Machine-learning estimates, not calculations

Pm-3m Sr3BiN(110) on Pna21 ZnGeN2(010) by surrogate r2SCAN+rVV10 → interfacial work of separation 1.36 J/m2
iridium oxide (100)/monoclinic molybdenum ditelluride (001) by surrogate r2SCAN+rVV10 → interfacial work of separation 0.52 J/m2